ML estimates for possibly hypothetical materials (not calculations).

ML-r2SCAN predicts that CaO2 [#33] has a hole mass parallel to the c-axis of 4 m0. ML-r2SCAN predicts that AgSr4(BO3)3 [Ama2] has a density of states effective mass for electrons of 0.7 m0.